Output of a DFT surrogate for known or invented materials (not first-principles results):

## BaCr2NiO6 in Imma, No. 74
ML-r2SCAN results
mean-field ordering temperature: 376 K

## O9Sc8 in P-1, No. 2
ML-r2SCAN+U results
ΘD: 722 K

## HfInPt5 in P4/mmm, No. 123
ML-r2SCAN results
lowest-energy plasmon: 17.0 eV

## Cs2GePH in P21/m
ML-r2SCAN+rVV10 results
V/N: 31.9 A^3/atom